{"compound": "Pd (111) on a LiTaO3 (10−10) substrate", "method": "ML-r²SCAN+rVV10 with HSE06 band edges", "n-SBH [eV]": 2.14}
{"compound": "Ru (0001) on a CaO (001) substrate", "method": "ML-r²SCAN+rVV10 with HSE06 band edges", "n-SBH [eV]": 2.78}
{"compound": "Mo(110) on NaCl(001) (rock salt structure)", "method": "ML-r²SCAN+rVV10 with HSE06 band edges", "n-SBH [eV]": 2.16}
{"compound": "Cu (001) on a Li2O (110) substrate", "method": "ML-r²SCAN+rVV10 with HSE06 band edges", "n-SBH [eV]": 3.50}
{"compound": "Cd(0001) on ZnTiO3(0001) (ilmenite structure)", "method": "ML-r²SCAN+rVV10 with HSE06 band edges", "n-SBH [eV]": 1.71}
{"compound": "Sc (0001) on a polar orthorhombic hafnia-structured ZrO2 (110) substrate", "method": "ML-r²SCAN+rVV10 with HSE06 band edges", "n-SBH [eV]": 0.94}
{"compound": "Pt3Sn (111) on a ThO2 (111) substrate", "method": "ML-r²SCAN+rVV10 with HSE06 band edges", "n-SBH [eV]": 3.14}
{"compound": "Al (111) on a LiYF4 (112) substrate", "method": "ML-r²SCAN+rVV10 with HSE06 band edges", "n-SBH [eV]": 3.26}
{"compound": "Cu3Au (111) on a SrSnO3 (001) substrate", "method": "ML-r²SCAN+rVV10 with HSE06 band edges", "n-SBH [eV]": 0.49}
{"compound": "Os (0001) on a SrF2 (111) substrate", "method": "ML-r²SCAN+rVV10 with HSE06 band edges", "n-SBH [eV]": 3.80}
{"compound": "Pt3Sn (111) on a Ta2O5 (111) substrate", "method": "ML-r²SCAN+rVV10 with HSE06 band edges", "n-SBH [eV]": 1.54}
{"compound": "CoAl (110) on a MgCO3 (10−14) substrate", "method": "ML-r²SCAN+rVV10 with HSE06 band edges", "n-SBH [eV]": 2.74}